ML estimates (not first-principles results)

1. As3C4Mo4Sc2Zr2 (space group C2/c, #15): ML-r2SCAN plasma frequency 2.2 eV
2. YAlCO (space group P63mc), Y vacancy, in the growth that favours it most: ML-r2SCAN with HSE06 band edges (remark: further charges may be stable) formation energy with Fermi level in mid gap 5.2 eV
3. amorphous silicon aluminum yttrium oxide (Al/(Si+Al+Y) = 0.29, Y/(Si+Al+Y) = 0.25): an ML model of a learned potential density 3.2 g/cm³
4. monolayer PdSe2 on TiC(100): ML-r2SCAN+rVV10 unrelaxed work of separation 1.0 J/m²